Machine-learning estimates, not calculations

Crystal, Method, Remark, Result
I4/mmm In(001) on Fm-3m La(100), estimated r²SCAN+rVV10, -, ideal work of separation (W_sep) 2.05 J m⁻²
Y₂C₃(100) covered by NiMnSb(100), estimated r²SCAN+rVV10, -, ideal work of separation (W_sep) 2.39 J m⁻²
Ga₂Se₃(010) covered by Ta(110), estimated r²SCAN+rVV10, this method failed a lab check: work of separation, ideal work of separation (W_sep) 2.55 J m⁻²
CaHBr(001) covered by Ir(110), estimated r²SCAN+rVV10, this method failed a lab check: work of separation, ideal work of separation (W_sep) 0.56 J m⁻²
Pm-3m NbRh3(100) on I4/mmm Gd2BiO2(101), estimated r²SCAN+rVV10, -, ideal work of separation (W_sep) 2.36 J m⁻²
ZrRh₃(111) covered by Al(110), estimated r²SCAN+rVV10, -, ideal work of separation (W_sep) 4.12 J m⁻²
Yb(110) covered by MoP(101̄1), estimated r²SCAN+rVV10, -, ideal work of separation (W_sep) 2.39 J m⁻²
CaAg(111) covered by Sn(110), estimated r²SCAN+rVV10, -, ideal work of separation (W_sep) 1.57 J m⁻²
Pm-3m TbZn(111) on P6/mmm ScB2(10-11), estimated r²SCAN+rVV10, -, ideal work of separation (W_sep) 2.59 J m⁻²
Pm-3m SrTl(110) on P21/m ZrTe3(001), estimated r²SCAN+rVV10, -, ideal work of separation (W_sep) 1.32 J m⁻²
Fm-3m ZrB12(111) on F-43m AlSb(110), estimated r²SCAN+rVV10, this method failed a lab check: work of separation, ideal work of separation (W_sep) 1.77 J m⁻²
V₂AlC(0001) covered by CoGe₂(201), estimated r²SCAN+rVV10, -, ideal work of separation (W_sep) 4.33 J m⁻²
Sr₃GeO(100) covered by W₅Si₃(100), estimated r²SCAN+rVV10, this method failed a lab check: work of separation, ideal work of separation (W_sep) 1.48 J m⁻²
Pt₂Te₃(0001) covered by V(100), estimated r²SCAN+rVV10, -, ideal work of separation (W_sep) 1.92 J m⁻²
Y₂C(0001) covered by Ni(111), estimated r²SCAN+rVV10, -, ideal work of separation (W_sep) 3.7 J m⁻²
Pm-3m AuZn(100) on P42/mnm GeO2(100), estimated r²SCAN+rVV10, this method failed a lab check: work of separation, ideal work of separation (W_sep) 1.65 J m⁻²
Fm-3m Rh2P(110) on P42/mnm Bi2MgO6(110), estimated r²SCAN+rVV10, this method failed a lab check: work of separation, ideal work of separation (W_sep) 2.92 J m⁻²
ZrTe(101̄0) covered by CrB(111), estimated r²SCAN+rVV10, -, ideal work of separation (W_sep) 0.91 J m⁻²
P42/mnm MoO2(100) on P21/m Ta2Se3(10-1), estimated r²SCAN+rVV10, -, ideal work of separation (W_sep) 0.4 J m⁻²
YAlO₃(100) covered by ZrSi(001), estimated r²SCAN+rVV10, this method failed a lab check: work of separation, ideal work of separation (W_sep) 2.07 J m⁻²
SiO₂(001) [P4₁2₁2] covered by V₂AlC(0001), estimated r²SCAN+rVV10, this method failed a lab check: work of separation, ideal work of separation (W_sep) 2.87 J m⁻²
cubic CuI(110) covered by Co₂MnSi(111), estimated r²SCAN+rVV10, this method failed a lab check: work of separation, ideal work of separation (W_sep) 1.59 J m⁻²
Ba₃SnO(100) covered by Cu(100), estimated r²SCAN+rVV10, -, ideal work of separation (W_sep) 1.69 J m⁻²
Bi₂O₂Se(101) covered by IrO₂(110), estimated r²SCAN+rVV10, this method failed a lab check: work of separation, ideal work of separation (W_sep) 1.35 J m⁻²
Fm-3m NiSi2(110) on Fm-3m Fe3Si(100), estimated r²SCAN+rVV10, -, ideal work of separation (W_sep) 3.83 J m⁻²
P6/mmm ThNi2(10-10) on P-6m2 WC(10-10), estimated r²SCAN+rVV10, -, ideal work of separation (W_sep) 4.52 J m⁻²
Mo₂GaC(0001) covered by HfB₁₂(100), estimated r²SCAN+rVV10, -, ideal work of separation (W_sep) 5.26 J m⁻²
NbRu(111) covered by Ti₃AlC(111), estimated r²SCAN+rVV10, -, ideal work of separation (W_sep) 4.74 J m⁻²
NaBr(110) covered by CsAu(100), estimated r²SCAN+rVV10, -, ideal work of separation (W_sep) 0.39 J m⁻²
AlInN₂(010) [wurtzite (10-10)] covered by ZnGeN₂(100), estimated r²SCAN+rVV10, -, ideal work of separation (W_sep) 3.61 J m⁻²
ScVO₄(100) covered by La₂O₂Te(101), estimated r²SCAN+rVV10, -, ideal work of separation (W_sep) 0.69 J m⁻²
interface between Fe(110) and ZrO₂(101) (tetragonal zirconia structure), estimated r²SCAN+rVV10, this method failed a lab check: a work of adhesion's change between two substrates, separation work 1.78 J m⁻²